Machine-learning estimates, not calculations

## monoclinic Pt<sub>6</sub>Si<sub>5</sub>(001)/orthorhombic ScSi(010)
ML-r²SCAN+rVV10 results
work of separation: 2.99 J/m²

## tetragonal Mo<sub>5</sub>Ge<sub>3</sub>(110)/chalcopyrite CuAlTe<sub>2</sub>(110)
ML-r²SCAN+rVV10 results
remark: this method failed a lab check: work of separation
work of separation: 1.7 J/m²

## Na(110)–Al-terminated 211 MAX-structured Nb<sub>2</sub>AlC(0001) interface
ML-r²SCAN+rVV10 results
remark: this method has passed no lab check, and failed one on pairs that react
work of separation: 1.15 J/m²

## hexagonal Pt<sub>2</sub>Ge(10-10)/orthorhombic TiSi(001)
ML-r²SCAN+rVV10 results
work of separation: 3.82 J/m²

## P63/mmc Tc(10-11) on Fd-3m Si(100)
ML-r²SCAN+rVV10 results
remark: this method failed a lab check: work of separation
work of separation: 3.57 J/m²

## Cmcm SrSn(010) on Pm-3n V3Sb(110)
ML-r²SCAN+rVV10 results
work of separation: 1.89 J/m²

## Cu(111)–MgB-terminated aluminium diboride-structured MgB<sub>2</sub>(10−14) interface
ML-r²SCAN+rVV10 results
remark: this method has passed no lab check, and failed one on pairs that react
work of separation: 2.58 J/m²

## monoclinic Ag<sub>2</sub>SiS<sub>3</sub>(001)/cubic CaS(100)
ML-r²SCAN+rVV10 results
work of separation: 0.57 J/m²

## fcc Au(100)/hexagonal Nb<sub>3</sub>Se<sub>4</sub>(10-10)
ML-r²SCAN+rVV10 results
work of separation: 1.61 J/m²

## α-Ta(100)/hexagonal Pt<sub>2</sub>Ge(10-11)
ML-r²SCAN+rVV10 results
work of separation: 5.38 J/m²

## Pt<sub>3</sub>Sn(111)–litharge-structured SnO(001) interface
ML-r²SCAN+rVV10 results
remark: this method failed a lab check: a work of adhesion's change between two substrates
work of separation: 1.5 J/m²

## orthorhombic ScSi(001)/tetragonal NbAs(001)
ML-r²SCAN+rVV10 results
work of separation: 3.24 J/m²

## hexagonal Hf<sub>5</sub>Si<sub>3</sub>(10-10)/cubic Laves phase NdPt<sub>2</sub>(100)
ML-r²SCAN+rVV10 results
work of separation: 3.82 J/m²

## orthorhombic Nb<sub>2</sub>B<sub>3</sub>(010)/hexagonal PrBr<sub>3</sub>(11-20)
ML-r²SCAN+rVV10 results
remark: this method failed a lab check: work of separation
work of separation: 0.86 J/m²

## cubic Fe(100)/monoclinic ZrSe<sub>3</sub>(001)
ML-r²SCAN+rVV10 results
remark: this method failed a lab check: work of separation
work of separation: 1.69 J/m²

## tetragonal Ti<sub>4</sub>O<sub>5</sub>(101)/hexagonal NbB<sub>2</sub>(10-11)
ML-r²SCAN+rVV10 results
work of separation: 2.94 J/m²

## Ce(111)–N-terminated ε-Fe2N-structured Ta<sub>2</sub>N(−12−11) interface
ML-r²SCAN+rVV10 results
remark: this method has passed no lab check, and failed one on pairs that react
work of separation: 3.28 J/m²

## Li(110)–monoclinic tungsten trioxide-structured WO<sub>3</sub>(−101) interface
ML-r²SCAN+rVV10 results
remark: this method failed a lab check: a work of adhesion's change between two substrates
work of separation: 2.07 J/m²

## Fm-3m Ni(100) on I4/mcm Ta2B(211)
ML-r²SCAN+rVV10 results
work of separation: 5.01 J/m²

## Fm-3m K2PdCl6(111) on Cmcm InVO4(010)
ML-r²SCAN+rVV10 results
work of separation: 0.35 J/m²

## α-AlAsO<sub>4</sub>(01-12)/cubic C(110)
ML-r²SCAN+rVV10 results
work of separation: 1.55 J/m²

## α2-Ti<sub>3</sub>Al(0001)/hexagonal LaZn<sub>5</sub>(11-21)
ML-r²SCAN+rVV10 results
work of separation: 3.03 J/m²

## Pbcn FeAl3Si2(100) on Pmmn Ag3Sn(021)
ML-r²SCAN+rVV10 results
work of separation: 1.8 J/m²

## C2/m Ga2O3(100) on P-3m1 SrZn2As2(10-11)
ML-r²SCAN+rVV10 results
work of separation: 0.57 J/m²

## Pm-3m Cu3Au(100) on Fm-3m Rh(110)
ML-r²SCAN+rVV10 results
work of separation: 4.33 J/m²

## α-Al(111)/cubic Fe(110)
ML-r²SCAN+rVV10 results
work of separation: 3.79 J/m²

## cubic SrF<sub>2</sub>(111)/monoclinic CaGa<sub>4</sub>O<sub>7</sub>(110)
ML-r²SCAN+rVV10 results
work of separation: 0.99 J/m²

## P63/mmc Co(0001) on P63/m Nb3S4(11-20)
ML-r²SCAN+rVV10 results
work of separation: 1.94 J/m²

## monoclinic Zn<sub>2</sub>V<sub>2</sub>O<sub>7</sub>(111)/orthorhombic Sb<sub>2</sub>S<sub>3</sub>(101)
ML-r²SCAN+rVV10 results
work of separation: 0.35 J/m²

## Li(110)–C(111) (diamond type) interface
ML-r²SCAN+rVV10 results
remark: this method failed its lab check
work of separation: 1.45 J/m²

## orthorhombic PtGe(001)/NaCl-type TbTe(100)
ML-r²SCAN+rVV10 results
work of separation: 1.41 J/m²

## orthorhombic Pt<sub>3</sub>Ge<sub>2</sub>(100)/orthorhombic Ni<sub>2</sub>Ge(100)
ML-r²SCAN+rVV10 results
work of separation: 3.07 J/m²